Machine-learning estimates, not calculations

Within ML-predicted r²SCAN+rVV10, a film of tetragonal Ba<sub>2</sub>Nb<sub>5</sub>O<sub>9</sub>(001) on rock-salt TbTe(100) is found to have an interface separation energy of 1.8 J m⁻².
Within ML-predicted r²SCAN+rVV10, I4/mcm V5Si3(110) on Fm-3m PbTe(100) (remark: this method failed a lab check: work of separation) is found to have an interface separation energy of 2 J m⁻².
Within ML-predicted r²SCAN+rVV10, a film of hexagonal Nb<sub>3</sub>Te<sub>4</sub>(10-10) on cubic Si(100) (remark: this method failed a lab check: work of separation) is found to have an interface separation energy of 1.2 J m⁻².
Within ML-predicted r²SCAN+rVV10, a film of pyrochlore Bi<sub>2</sub>Ir<sub>2</sub>O<sub>7</sub>(111) on cubic Ir(111) is found to have an interface separation energy of 2.8 J m⁻².
Within ML-predicted r²SCAN+rVV10, a film of orthorhombic YCuS<sub>2</sub>(001) on cubic CeO<sub>2</sub>(111) is found to have an interface separation energy of 0.6 J m⁻².
a film of tetragonal V<sub>8</sub>N(100) on zinc-blende ZnTe(110) was studied in ML-predicted r²SCAN+rVV10 (remark: this method failed a lab check: work of separation), where its interface separation energy equals 2.4 J m⁻².
Within ML-predicted r²SCAN+rVV10, a film of 1T-PtTe<sub>2</sub>(0001) on orthorhombic YAlO<sub>3</sub>(110) (remark: this method failed a lab check: work of separation) is found to have an interface separation energy of 0.4 J m⁻².
Within ML-predicted r²SCAN+rVV10, a film of monoclinic TaAs<sub>2</sub>(20-1) on hexagonal Tc(10-11) is found to have an interface separation energy of 3.7 J m⁻².
a film of monoclinic Ni<sub>3</sub>Sn<sub>4</sub>(20-1) on bcc W(100) was studied in ML-predicted r²SCAN+rVV10, where its interface separation energy equals 3.9 J m⁻².
Within ML-predicted r²SCAN+rVV10, a film of cubic MgPd(110) on cubic Cu<sub>3</sub>NbSe<sub>4</sub>(110) (remark: this method failed a lab check: work of separation) is found to have an interface separation energy of 1.2 J m⁻².
Within ML-predicted r²SCAN+rVV10, a film of bcc Cr(110) on rhombohedral B(11-20) (remark: this method failed a lab check: work of separation) is found to have an interface separation energy of 3.8 J m⁻².
Within ML-predicted r²SCAN+rVV10, a film of cubic HfN(100) on tetragonal Ta<sub>2</sub>Si(101) is found to have an interface separation energy of 3.2 J m⁻².
a film of cubic C(111) on rhombohedral ZnGeO<sub>3</sub>(0001) was studied in ML-predicted r²SCAN+rVV10, where its interface separation energy equals 0.7 J m⁻².
a film of β′-TaRu(101) on rutile RuO<sub>2</sub>(101) was studied in ML-predicted r²SCAN+rVV10, where its interface separation energy equals 4.4 J m⁻².
a film of hexagonal Hf<sub>2</sub>S(0001) on tetragonal Ta<sub>4</sub>N<sub>5</sub>(100) was studied in ML-predicted r²SCAN+rVV10, where its interface separation energy equals 3.8 J m⁻².
a film of hexagonal K<sub>3</sub>Sb(0001) on orthorhombic KCuO<sub>2</sub>(110) was studied in ML-predicted r²SCAN+rVV10, where its interface separation energy equals 0.6 J m⁻².
a film of TaN(10-11) [P-6m2] on B2 TbMg(110) was studied in ML-predicted r²SCAN+rVV10, where its interface separation energy equals 2.9 J m⁻².
a film of cubic BaNbO<sub>3</sub>(111) on orthorhombic V<sub>3</sub>B<sub>4</sub>(001) was studied in ML-predicted r²SCAN+rVV10, where its interface separation energy equals 2.5 J m⁻².
Within ML-predicted r²SCAN+rVV10, I4/mmm NbPd3(001) on P4/mmm TiAlN2(001) [rock salt (100)] is found to have an interface separation energy of 3 J m⁻².
Within ML-predicted r²SCAN+rVV10, P-6m2 ZrTe(10-11) on Cmc21 Cs2S3(110) (remark: this method failed a lab check: work of separation) is found to have an interface separation energy of 1.2 J m⁻².
a film of L21 Co<sub>2</sub>MnAl(110) on orthorhombic Sb<sub>2</sub>S<sub>3</sub>(100) was studied in ML-predicted r²SCAN+rVV10 (remark: this method failed a lab check: work of separation), where its interface separation energy equals 1.7 J m⁻².
a film of orthorhombic Cs<sub>2</sub>S<sub>3</sub>(010) on orthorhombic AgCuS(010) was studied in ML-predicted r²SCAN+rVV10, where its interface separation energy equals 0.3 J m⁻².
Within ML-predicted r²SCAN+rVV10, C2/m TiO(20-1) on P-3m1 Ag2F(10-10) is found to have an interface separation energy of 2.5 J m⁻².
Within ML-predicted r²SCAN+rVV10, a film of ZrSi2-type HfGe<sub>2</sub>(001) on rhombohedral Ti<sub>2</sub>O<sub>3</sub>(01-12) is found to have an interface separation energy of 1.7 J m⁻².